Machine-learning estimates, not calculations

compound, functional, remark, W_sep [J m-2]
R-3m B13C2(0001) on Pm-3m HoHg(100), ML-predicted r2SCAN+rVV10, -, 3.8
Fm-3m PtIn2(111) on P-3m1 Nd2O3(01-11), ML-predicted r2SCAN+rVV10, this method failed a lab check: work of separation, 0.81